Surrogate-model predictions

Calculations on Pm-3m ThRh3(100) on Pm-3m ScAl3(111) with ML-estimated r²SCAN+rVV10 yield a work of separation (WoS) of 4.9 J/m². Calculations on Fm-3m Pd(110) on Pnma SrNbO3(100) with ML-estimated r²SCAN+rVV10 yield a work of separation (WoS) of 3.3 J/m².